# Neural-network predictions

ML-r²SCAN, against HSE06's band edges run on Sm3Al5O12 in Ia-3d, Ru_Al defect (remark: 4f levels left out) finished: ionization energy of the deepest defect level, measured from the nearer band edge = 2.69 eV
ML-DFT-r2SCAN run on Sc3Ru2PdGa3 in P-62m finished: mean imaginary dielectric constant ε₂ due to interband transitions at wavelengths of 800 to 2500 nm = 45.3
ML-r²SCAN shifted to the HSE06 gap run on Rb4PdO4 in C2/m finished: predicted absorption threshold measured from the band-gap energy = 0.034 eV
ML-DFT-r2SCAN run on MgSn(AsO4)2 in P-3 finished: bulk modulus divided by modulus of rigidity = 1.183
ML-DFT-r2SCAN run on SrTc2Ge2 in Imma finished: cohesive energy (E_coh) = 4.74 eV/atom
ML-DFT-r2SCAN run on SrHfZn2 in P4/mmm finished: ωp,max = 4.39 eV
ML-DFT-r2SCAN run on LaPd3Si2 in Fddd finished: volume-normalized absorption cross section of a small nanosphere in water (700–1350 nm) = 6.54 μm²/μm³
ML-DFT-r2SCAN run on Ga2Cu3AgSb2O8 in P-1 finished: elastic tensor component C11 = 162 GPa
ML-DFT-r2SCAN run on Zr10AgSn6Bi in Cmm2 finished: reflectivity at 633 nm = 48.6 %
ML-DFT-r2SCAN run on La2RhCu in R-3m finished: interband ε2 at 1.25 eV = 23.8
ML-r²SCAN+rVV10 run on K2Sn2SbAs in P-1 finished: electron effective mass along the c axis = 0.31 mₑ
ML-DFT-r2SCAN run on Y3RhAu in P-3 finished: Debye temperature (ΘD) = 178 K
ML-DFT-r2SCAN run on Gd8AlZn7PdAu7 in Cmm2 finished: elastic tensor component C12 = 71 GPa
ML-DFT-r2SCAN run on BaPdAgAl5 in Imm2 finished: elastic tensor component C44 = 43.6 GPa
ML-DFT-HSE06 run on PtGa3O8 in Cmmm finished: magnetization M = 0.055 μB/atom
ML-DFT-r2SCAN run on FeMn4ZnGa2 in P4/mmm finished: hydrostatic bulk modulus = 100 GPa